Output of a DFT surrogate for possibly hypothetical materials (not calculations)

compound & space group & case & method & remark & result \\
\hline
BiO$_2$ (bismuth tetroxide) & C2/m & (3 1 1) surface, from the bulk band edges & ML-HSE06 & - & ionization potential 7.14 eV \\
KPbPS$_4$ & Pnma & (0 1 0) surface, from the bulk band edges & ML-r2SCAN+rVV10 & - & ionization potential 5.53 eV \\
non-crystalline Mg$_5$Te$_{72}$Se$_{23}$ & - & - & ML-r2SCAN with HSE06's shift & a learned potential made the glass; this method failed a lab check & predicted Tauc gap 0.62 eV \\
P6/mmm TaB2(10-11) on Cc BiScO3(010) & - & - & ML-r2SCAN+rVV10 with HSE06 band edges & this method failed a lab check & electron barrier 0.78 eV \\